Approximate values from a learned model for possibly hypothetical materials (not first-principles results)

crystal & symmetry & case & method & remark & result \\
\hline
diphosphorus pentoxide & P2$_1$2$_1$2$_1$, #19 & - & ML-HSE & - & high-frequency dielectric constant 2.54 \\
Sb3 Sc1 Sr3 & P2$_1$/c, #14 & (001) surface plane, from the bulk band edges & ML-r²SCAN+rVV10 & - & ionization energy 3.55 eV \\
La1 Ni3 Rh5 Sn2 W1 & Pnma, #62 & - & ML-r²SCAN & - & Drude plasma frequency 2.28 eV \\
Co17 Ga8 Ti7 & Fm-3m, #225 & (111) surface plane & ML-r²SCAN & - & surface energy 2.50 J/m^2 \\
HfO$_2$/Ta$_3$V interface, with 2 O/nm² at the interface & - & - & ML-r²SCAN & a learned potential made the glass & W$_{sep}$ (unrelaxed) 3.35 J/m^2 \\
Co1 Nb1 Ni6 Pt3 W1 & P1, #1 & - & ML-r²SCAN & - & enthalpy of formation -0.20 eV/atom \\
Ca1 Cu2 Ga1 Te1 & Imma, #74 & (101) surface plane & ML-r²SCAN+rVV10 & - & work function 3.88 eV \\
Ge(111)/SrSi$_6$N$_8$(110) interface & - & - & ML-r²SCAN+rVV10 with HSE06 band edges & - & valence band offset ΔE$_v$ (positive if lower in SrSi$_6$N$_8$) 2.25 eV \\
Bi1 S6 Y3 & P2$_1$/m, #11 & (100) surface plane, from the bulk band edges & ML-HSE & - & ionization energy 5.84 eV \\
B2 Mn1 O6 Sr1 & R-3, #148 & neutral vacancy on the O sublattice (V$_{\mathrm{O}}$), O-rich & ML-HSE & - & energy of formation 3.26 eV \\
monoclinic double perovskite Sr$_2$CaMoO$_6$ & - & Co replacing Mo (Co$_{\mathrm{Mo}}$) & ML-HSE & further charges may be stable & ε(+/0) − E$_v$ 0.71 eV \\
InGaAs (In content 31.25%)/GaAsP (P content 68.75%) heterostructure on Al$_{0.0625}$Ga$_{0.9375}$As(001) & - & - & ML-HSE06 + spin-orbit coupling & this method failed a lab check & conduction band offset ΔE$_c$ (positive if lower in In$_{0.3125}$Ga$_{0.6875}$As) 0.47 eV \\
Ag4 Br2 C6 Cl1 Fr1 S1 & Ima2, #46 & - & ML-r²SCAN and r²SCAN+rVV10 & - & static dielectric constant κ 9.1 \\
Ba2Co(SO3)3 & P-6 & - & ML-r²SCAN+U & - & m$_h$ 13.0 mₑ \\
amorphous Sn48Zn29Zr23 oxide & - & - & ML-r²SCAN & a learned potential made the glass & total dielectric constant (electronic + ionic) 16.4 \\
amorphous SiO$_2$/HfO$_2$ stack with an oxide layer whose cations are 50% magnesium and 50% radium & - & - & ML-r²SCAN & a learned potential made the glass; this method failed a lab check; the HfO2 is largely crystalline & change in threshold voltage -0.795 V \\